Estimates, from a fitted model

# ML-estimated Debye characteristic temperature [kelvins]; ML-estimated Vickers hardness [gigapascals]; ML-estimated linear thermal expansion coefficient [10⁻⁶/K]
Ta<sub>0.8</sub>CoAs<sub>0.8</sub>Sb<sub>0.2</sub> | 346 8.7 9.4
CaTc<sub>2</sub> | 295 5.1 8.9
Cs<sub>3</sub>GeBi<sub>3</sub>H<sub>3</sub>O<sub>2</sub> | 129 1.47 25.8
Ca<sub>3</sub>ZnPtO<sub>6</sub> [R-3c] | 438 7.3 12.7
Ce<sub>7</sub>In<sub>3</sub>Ge<sub>2</sub>Pd<sub>2</sub> | 190 3.32 13.7
CrSn4 | 217 1.78 17.6
Rb<sub>3</sub>SiH<sub>3</sub>C<sub>2</sub>S<sub>6</sub> | 181 1.11 28.8
Nb2O | 454 8.6 7.3